{"formula": "PdCrO4", "sg": "P-1", "xc": "ML-r²SCAN", "effective mass of holes [m_0]": 2.65}
{"formula": "NiAl (110)/Al-terminated AlB₂ (0001) (aluminium diboride structure) stack", "xc": "ML-r2SCAN+rVV10", "remark": "this method failed a lab check", "interfacial cleavage energy [J/m²]": 2.73}
{"formula": "SrCu₄S₃(110)", "sg": "Cmcm", "xc": "an ML model of the study of adsorption in HSE06+D4 (starting from r2SCAN's structures)", "energy of adsorption of OH from the D4-corrected HSE06 hybrid functional [eV]": 0.27}
{"formula": "amorphous Si₀.₅₆Al₀.₂₇Y₀.₁₇O₀.₆₇₈N₀.₇₃₅", "xc": "ML-r2SCAN+rVV10", "remark": "a learned potential made the glass", "modulus of elasticity [GPa]": 160}
{"formula": "Cs₂GeTe₄", "sg": "F4̄3m", "case": "temperature: 300", "xc": "ML-r²SCAN", "isotope-pure κph at T = 300 K, averaged over directions (BTE, r2SCAN) [W/(m K)]": 0.253}
{"formula": "ordered Ta₈.₅Nb₂.₅Ga₄W₂", "sg": "Cmmm", "xc": "ML-r²SCAN", "shear modulus μ [GPa]": 72}
{"formula": "ScMn4Al8", "sg": "I4/mmm", "case": "(213) surface", "xc": "ML-RPBE", "E_ads(N) from RPBE [eV]": -1.11}
{"formula": "amorphous SiO2/HfO2 with an oxide layer of 50% Pr and 50% Sr, at 10.9×10¹⁴ cations/cm²", "xc": "ML-r²SCAN", "remark": "a learned potential made the glass; this method failed a lab check; the HfO2 is largely crystalline", "change in threshold voltage [V]": -0.948}
{"formula": "La₄YThNi₂C₁₂", "sg": "I4/mmm", "xc": "ML-r²SCAN", "enthalpy of formation [eV per atom]": -0.31}
{"formula": "Rh₂P on top of AlGaN₂ (0001)", "xc": "ML-r2SCAN with HSE06 band edges", "remark": "this method failed a lab check", "Schottky barrier height for electrons [eV]": 1.68}
{"formula": "CaTlCuSnBi₄S₁₁", "sg": "R3", "case": "zinc incorporated on the copper sublattice (Zn_Cu)", "xc": "ML-r2SCAN with HSE06 band edges", "remark": "further charges may be stable", "(-/0) CTL above the VBM [eV]": 1.21}
{"formula": "Hf₂Os(112̄1)", "sg": "P3̄1m", "xc": "ML-r²SCAN", "WF [eV]": 4.11}
{"formula": "Sr₂Ca₂SbAsO", "sg": "I4mm", "xc": "ML-r2SCAN+rVV10", "enthalpy of formation [eV per atom]": -1.97}
{"formula": "amorphous As₃₄Sb₃₁Se₃₅", "xc": "ML-r2SCAN+rVV10", "remark": "a learned potential made the glass", "ρ [g/cm^3]": 5.21}
{"formula": "Sr₁₆Al₂₁Ge₈B₃", "sg": "P2/m", "xc": "ML-r²SCAN", "bulk modulus B0 [GPa]": 49.4}
{"formula": "amorphous Zr₀.₇Al₀.₃O₀.₈₄₉N₀.₆₆₇", "xc": "ML-r²SCAN", "remark": "a learned potential made the glass", "low-frequency dielectric constant": 23.3}
{"formula": "CeVO₄(401)", "sg": "Cmc2₁", "xc": "ML-r²SCAN", "E_vac − E_VBM [eV]": 4.44}
{"formula": "Ca₅Yb₂AgRh₂", "sg": "Pna2₁", "xc": "ML-PBEsol with spin–orbit coupling", "bulk resistivity at room temperature [uOhm cm]": 47}
{"formula": "Gd(TaO₃)(OH)₂(101̄1)", "sg": "P3", "case": "from the bulk band edges", "xc": "ML-HSE06", "E_vac − E_VBM [eV]": 7.73}
{"formula": "MoNb2O3", "sg": "C2/m", "case": "(31-2) surface", "xc": "ML-r²SCAN", "surface energy [J/m²]": 1.47}
{"formula": "Rh₄Pt₄Sn", "sg": "I4/mmm", "case": "neutral platinum vacancy (V_Pt), Pt-rich", "xc": "ML-r²SCAN", "formation enthalpy [eV]": 1.27}
{"formula": "Y₃GaNi₄Ag₄(001)", "sg": "P4/nmm", "xc": "ML-r²SCAN", "surface energy [J/m²]": 0.92}
{"formula": "TiMnSn₂Bi₄O₁₂", "sg": "P2₁/c", "xc": "ML-r2SCAN+U", "remark": "without LO-TO splitting", "highest optical phonon frequency at Γ [cm-1]": 672}
{"formula": "amorphous 27.9Y₂O₃-27.1Al₂O₃-45HfO₂ (mol%)", "xc": "ML-r2SCAN with HSE06's shift", "remark": "a learned potential made the glass; this method failed a lab check", "estimated E_Tauc [eV]": 5.70}
{"formula": "Na₃PdAs₃", "sg": "Pnma", "xc": "ML-r²SCAN", "bulk modulus B0 [GPa]": 35.8}
{"formula": "ZrGaAl2", "sg": "I4/mmm", "case": "(112) surface", "xc": "an ML model of the study of adsorption in HSE06+D4 (starting from r2SCAN's structures)", "ΔE_N* (HSE06+D4) [eV]": -1.33}
{"formula": "amorphous Ni74Si22Co4", "xc": "ML-r²SCAN", "remark": "a learned potential made the glass", "ρ [g/cm^3]": 8.02}
{"formula": "ordered HgSn₀.₅Si₀.₅P₂", "sg": "I4̄", "xc": "ML-HSE06", "high-frequency relative permittivity": 11.6}
{"formula": "CdTa₂O₆", "sg": "Pbcn", "case": "cadmium self-interstitial (Cdᵢ), optimal growth conditions for forming the defect", "xc": "ML-r2SCAN with HSE06 band edges", "remark": "further charges may be stable", "midgap formation energy [eV]": 0.91}
{"formula": "β-Al₀.₂₅In₀.₅Ga₁.₂₅O₃–β-Al₁.₅In₀.₂₅Ga₀.₂₅O₃ heterointerface (substrate: β-AlGaO₃(2̄01))", "xc": "an ML model of a dielectric-dependent hybrid with spin–orbit coupling", "remark": "this method failed a lab check", "valence band step from β-Al₁.₅In₀.₂₅Ga₀.₂₅O₃ to β-Al₀.₂₅In₀.₅Ga₁.₂₅O₃ [eV]": 0.60}
{"formula": "amorphous Si₀.₅₉La₀.₃₃Y₀.₀₈O₁.₀₅₂N₀.₄₉₅", "xc": "an ML model of a learned potential", "ρ [g/cm^3]": 4.37}
{"formula": "Bi₃Te", "sg": "P3̄m1", "xc": "ML-r2SCAN+rVV10, from the Fermi surface", "average unscreened plasma frequency [eV]": 2.82}